A fitted model's guesses for known or invented materials:

- Ti10Zn3Pt5 [Cmcm]: ML-DFT (r2SCAN) cohesive energy (E_coh) 5.1 eV per atom
- Ti₆Mn₆TeSe [P-31m]: ML-r2SCAN+rVV10 cohesive energy (E_coh) 4.3 eV per atom
- La2Te4PdGa3 [P-4m2]: ML-DFT (r2SCAN) cohesive energy (E_coh) 3.9 eV per atom
- GdScO₂Br₂ [P4mm]: ML-r2SCAN+rVV10 cohesive energy (E_coh) 6.1 eV per atom
- Cu₁₀Zn₂Sb₄S₁₃ [I-42m]: ML-r2SCAN+rVV10 cohesive energy (E_coh) 3.7 eV per atom
- gold silicide AuSi [Imma]: ML-DFT (r2SCAN) cohesive energy (E_coh) 4.0 eV per atom
- MgMnBiO6 [P-31c]: ML-DFT (r2SCAN) cohesive energy (E_coh) 4.4 eV per atom
- NbRhAuZn [F-43m]: ML-DFT (r2SCAN) cohesive energy (E_coh) 4.4 eV per atom
- magnesium vanadium nitride Mg₂VN₃ [C2/c]: ML-r2SCAN+rVV10 cohesive energy (E_coh) 4.9 eV per atom
- strontium indium tin sulfide Sr₄In₉Sn₃S₂₁ [P4mm]: ML-r2SCAN+rVV10 cohesive energy (E_coh) 3.9 eV per atom
- barium germanide Ba₄Ge₃ [I-43d]: ML-r2SCAN+rVV10 cohesive energy (E_coh) 3.6 eV per atom
- Cu₂Si₂GeS₄ [Imm2]: ML-r2SCAN+rVV10 cohesive energy (E_coh) 4.2 eV per atom
- lanthanum nickel aluminum germanide La₃NiAl₃Ge₂ [P-62m]: ML-DFT (r2SCAN) cohesive energy (E_coh) 4.6 eV per atom
- tantalum niobium carbide TaNb₅C₆ [C2/m]: ML-DFT (r2SCAN) cohesive energy (E_coh) 7.8 eV per atom
- Na15H18I2O [C2]: ML-r2SCAN+rVV10 cohesive energy (E_coh) 2.2 eV per atom
- La₂Mg₅Sc₂SiP₈ [I-4m2]: ML-DFT (r2SCAN) cohesive energy (E_coh) 4.2 eV per atom
- ScTi₄Nb₇MoC₆N₉ [P-6m2]: ML-DFT (r2SCAN) cohesive energy (E_coh) 7.0 eV per atom
- yttrium scandium cobalt germanide YScCo₂Ge₂ [P-3m1]: ML-DFT (r2SCAN) cohesive energy (E_coh) 4.9 eV per atom
- lithium magnesium fluoride Li₃Mg₂F₇ [Cmc2₁]: ML-DFT (r2SCAN) cohesive energy (E_coh) 4.7 eV per atom
- calcium copper telluride Ca₂Cu₂Te₃ [C2/m]: ML-DFT (r2SCAN) cohesive energy (E_coh) 3.7 eV per atom
- copper iron carbide Cu₂Fe₃C₂ [R3m]: ML-DFT (r2SCAN) cohesive energy (E_coh) 5.0 eV per atom
- SrMg₆O(AsO₄)₄ [R-3m]: ML-DFT (r2SCAN) cohesive energy (E_coh) 4.9 eV per atom
- Sr₂La₁₄Mg₄₈Co₇Si [C2/m]: ML-DFT (r2SCAN) cohesive energy (E_coh) 2.5 eV per atom
- yttrium carbide Y₃C [P6₃/mmc]: ML-DFT (r2SCAN) cohesive energy (E_coh) 5.2 eV per atom